{"compound": "melt-quenched amorphous 43.9Bi2O3-40.3CaO-15.8HfO2 (mol%)", "method": "ML-r2SCAN+rVV10", "remark": "a learned potential made the glass", "Young's modulus [GPa]": 50.6}
{"compound": "melt-quenched amorphous Ga13Te87", "method": "ML-r2SCAN+rVV10", "remark": "a learned potential made the glass", "Young's modulus [GPa]": 20.4}
{"compound": "amorphous Bi55Ta33Y12 oxide", "method": "ML-r2SCAN+rVV10", "remark": "a learned potential made the glass", "Young's modulus [GPa]": 64}
{"compound": "melt-quenched amorphous 75.9HfO2-14.9Lu2O3-9.2TiO2 (mol%)", "method": "ML-r2SCAN+rVV10", "remark": "a learned potential made the glass", "Young's modulus [GPa]": 139}
{"compound": "melt-quenched amorphous 86.9In2O3-13.1MgO (mol%)", "method": "ML-r2SCAN+rVV10", "remark": "a learned potential made the glass", "Young's modulus [GPa]": 110}
{"compound": "amorphous Ga60Sb40 oxide", "method": "ML-r2SCAN+rVV10", "remark": "a learned potential made the glass", "Young's modulus [GPa]": 108}
{"compound": "amorphous Fe61Ta21Hf18", "method": "ML-DFT-r2SCAN", "remark": "a learned potential made the glass; the modulus is about 15% above a fully relaxed glass's", "Young's modulus [GPa]": 130}
{"compound": "melt-quenched amorphous 67HfO2-8.1Sc2O3-15.1SiO2-9.7MgO (mol%)", "method": "ML-r2SCAN+rVV10", "remark": "a learned potential made the glass", "Young's modulus [GPa]": 134}
{"compound": "melt-quenched amorphous 83.4ZrO2-7Al2O3-9.6TiO2 (mol%)", "method": "ML-r2SCAN+rVV10", "remark": "a learned potential made the glass", "Young's modulus [GPa]": 140}
{"compound": "a-Ca73Zr13Fe14", "method": "ML-DFT-r2SCAN", "remark": "a learned potential made the glass; the modulus is about 15% above a fully relaxed glass's", "Young's modulus [GPa]": 20.8}
{"compound": "melt-quenched amorphous Ge14Ag10S76", "method": "ML-r2SCAN+rVV10", "remark": "a learned potential made the glass", "Young's modulus [GPa]": 18.6}
{"compound": "melt-quenched amorphous 31.6La2O3-44.7TeO2-23.7SiO2 (mol%)", "method": "ML-r2SCAN+rVV10", "remark": "a learned potential made the glass", "Young's modulus [GPa]": 57}
{"compound": "melt-quenched amorphous 25.8Ga2O3-49.1ZnO-25.2GeO2 (mol%)", "method": "ML-r2SCAN+rVV10", "remark": "a learned potential made the glass", "Young's modulus [GPa]": 92}
{"compound": "melt-quenched amorphous 75Ta2O5-13Na2O-12Al2O3 (mol%)", "method": "ML-r2SCAN+rVV10", "remark": "a learned potential made the glass", "Young's modulus [GPa]": 86}
{"compound": "melt-quenched amorphous 50Ta2O5-38.7Nb2O5-11.3TiO2 (mol%)", "method": "ML-r2SCAN+rVV10", "remark": "a learned potential made the glass", "Young's modulus [GPa]": 79}
{"compound": "amorphous Ti48B36Mo16", "method": "ML-DFT-r2SCAN", "remark": "a learned potential made the glass; the modulus is about 15% above a fully relaxed glass's", "Young's modulus [GPa]": 195}
{"compound": "melt-quenched amorphous B0.65Si0.35O1.177N0.332", "method": "ML-r2SCAN+rVV10", "remark": "a learned potential made the glass", "Young's modulus [GPa]": 56}
{"compound": "melt-quenched amorphous 50.9HfO2-21.2La2O3-27.9MgO (mol%)", "method": "ML-r2SCAN+rVV10", "remark": "a learned potential made the glass", "Young's modulus [GPa]": 111}
{"compound": "melt-quenched amorphous 58.5ZnO-17In2O3-24.6TeO2 (mol%)", "method": "ML-r2SCAN+rVV10", "remark": "a learned potential made the glass", "Young's modulus [GPa]": 81}
{"compound": "melt-quenched amorphous Ge41Ni53O6 (ρ = 2.358 g/cm³)", "method": "ML-r2SCAN+rVV10", "remark": "a learned potential made the glass", "Young's modulus [GPa]": 111}
{"compound": "amorphous Sn48In29Ti23 oxide", "method": "ML-r2SCAN+rVV10", "remark": "a learned potential made the glass", "Young's modulus [GPa]": 121}
{"compound": "melt-quenched amorphous Ge44Te30Se26", "method": "ML-r2SCAN+rVV10", "remark": "a learned potential made the glass", "Young's modulus [GPa]": 25.7}
{"compound": "melt-quenched amorphous 68.3TeO2-22Al2O3-9.8ZnO (mol%)", "method": "ML-r2SCAN+rVV10", "remark": "a learned potential made the glass", "Young's modulus [GPa]": 60}
{"compound": "amorphous C47H53 at 1.638 g/cm³", "method": "ML-r2SCAN+rVV10", "remark": "a learned potential made the glass", "Young's modulus [GPa]": 72}
{"compound": "melt-quenched amorphous Ge17As19Sb13Se51", "method": "ML-r2SCAN+rVV10", "remark": "a learned potential made the glass", "Young's modulus [GPa]": 19.8}
{"compound": "melt-quenched amorphous Zr0.94Al0.04B0.02O1.743N0.152", "method": "ML-r2SCAN+rVV10", "remark": "a learned potential made the glass", "Young's modulus [GPa]": 142}
{"compound": "melt-quenched amorphous Si82H18 (ρ = 2.154 g/cm³)", "method": "ML-r2SCAN+rVV10", "remark": "a learned potential made the glass", "Young's modulus [GPa]": 93}
{"compound": "melt-quenched amorphous 35Al2O3-27.6Y2O3-37.4SiO2 (mol%)", "method": "ML-r2SCAN+rVV10", "remark": "a learned potential made the glass", "Young's modulus [GPa]": 110}
{"compound": "a-Fe68Si16P16", "method": "ML-DFT-r2SCAN", "remark": "a learned potential made the glass; the modulus is about 15% above a fully relaxed glass's", "Young's modulus [GPa]": 159}
{"compound": "melt-quenched amorphous Sb29Ba12Te59", "method": "ML-r2SCAN+rVV10", "remark": "a learned potential made the glass", "Young's modulus [GPa]": 21.4}
{"compound": "amorphous Si78Al20Na2 oxynitride with 56% N", "method": "ML-r2SCAN+rVV10", "remark": "a learned potential made the glass", "Young's modulus [GPa]": 177}
{"compound": "a-Ge19Si20Ta61", "method": "ML-r2SCAN+rVV10", "remark": "a learned potential made the glass", "Young's modulus [GPa]": 181}